crystal; space group; system; method; remark; result
PuCo2; Fd-3m; -; ML-r2SCAN; -; plasmonic quality factor −ε1/ε2 at 633 nm 0.07
Ba2B2O5 (barium pyroborate); P-1; -; ML-r2SCAN; -; ωLO,max 1482 cm^-1
K6LaNp4BiSe12; P-1; -; ML-r2SCAN+rVV10; -; hole DOS mass mdh 4.0 m_0
NiZnGe; P63/mmc; -; ML-r2SCAN; -; volume 13.7 Å³/atom
MgHg2CdTe4; I-42m; F_Te defect; ML-HSE06; further charges may be stable; donor ionization energy (1+/0) 0.05 eV
SiS2-type beryllium bromide; -; -; ML-r2SCAN and r2SCAN+rVV10; -; ωLO,max 565 cm^-1
Sr9Sc6BiTe2S12; P4/mmm; -; ML-r2SCAN+rVV10; -; interband imaginary permittivity ε″ at 5 eV 5.64
Ce3CoAlS7; P63; -; ML-r2SCAN+rVV10; -; C13 43 GPa
Re(10-10)/Mg2SiO4(100) interface; -; -; ML-r2SCAN+rVV10; -; interface dipole Δ 2.29 eV
La3NSe3; Pnma; -; ML-r2SCAN shifted to the HSE06 gap; -; threshold energy for direct absorption of 1 per micrometer 2.50 eV
KNaCd3O4; Cm; -; ML-r2SCAN shifted to the HSE06 gap; -; direct contribution to the absorption coefficient at 589 nm 4.3 per μm
Ti4Nb13Sn25Rh3; I-43m; -; ML-r2SCAN; -; C12 77 GPa
ZrGdSnO6; Pc; -; ML-r2SCAN+U; -; spacing between the uppermost valence band and the next one of like spin 0.007 eV
Ti5C4N; R-3m; -; ML-r2SCAN+rVV10; -; C13 131 GPa
TaZn17Au12N2; I-4m2; -; ML-r2SCAN; -; interband imaginary permittivity ε″ at 1.5 eV 36.1
junction between GaAs0.25Sb0.75 and In0.125Al0.8125Ga0.0625As0.8125P0.1875 on InAs(001); -; -; ML-HSE06 + spin-orbit coupling; -; estimated band gap of GaAs0.25Sb0.75 0.390 eV
Hf3Ti2V5O20F5; C2/m; -; ML-r2SCAN; -; Debye temp. 480 K
AlNi5B3Ir4Rh2; R-3m; -; ML-r2SCAN; -; longitudinal elastic wave velocity (vl) 5.53 km/s
Nb2VB6; P6/mmm; -; ML-r2SCAN; -; shear-wave speed cs 5.95 km/s
La4ThN5; C2/m; -; ML-r2SCAN; -; volume 18.2 Å³/atom
P-3m1 PtSe2(0001) on P4/mbm KAlF4(001); -; -; ML-r2SCAN+rVV10 with HSE06 band edges; this method failed a lab check; Schottky barrier Φp 3.30 eV
cubic C(100)/Mg3P2O8(011) interface; -; -; ML-r2SCAN+rVV10; -; minimum atom–atom distance between film and substrate 1.55 Å
BaNi2Cu; Cmcm; -; ML-r2SCAN; -; C12 45 GPa
Ta2AuC2; P-1; -; ML-r2SCAN; -; luminous transmittance of a 10 nm thick film 28.5 %